Values estimated by a neural network for possibly hypothetical materials (not first-principles results)

With ML-r²SCAN, we obtain for Ta₄Mn₅Al intermetallic (P4/mmm) an opaque-surface solar absorptance α_sol of 42.9 %.

With ML-r²SCAN, we obtain for MnCu₂Zn₈ intermetallic (Imm2) a lowest principal unscreened plasma frequency of 4.13 eV.

With ML-r²SCAN, we obtain for manganese platinum germanide (Mn₂PtGe) (P4/mmm) an ε′(633 nm) of 0.1.

With ML-r2SCAN+rVV10, we obtain for cesium lithium manganese selenide (CsLiMnSe₂) (I4̄m2) an E(next same-spin CB) − E(lowest CB) of 0.07 eV.

With ML-r2SCAN with HSE06 band edges, we obtain for ErGa₃ on top of 3C-SiC(110) (remark: this method failed a lab check; 4f levels left out) a Schottky barrier to the valence band of 1.52 eV.

With ML-r²SCAN, we obtain for Mn₅Co₃Ge₂Se₁₅ (C2/m) a transport spin polarization Pt of 97 %.

With ML-r2SCAN+rVV10, we obtain for ZrSnTe₃Se (Cmc2₁) a hole density-of-states effective mass of 0.70 m_e.

With ML-r2SCAN+rVV10, we obtain for sodium thallium chloride (NaTl₅Cl₆) (C2/m) a predicted Eg^dir of 2.90 eV.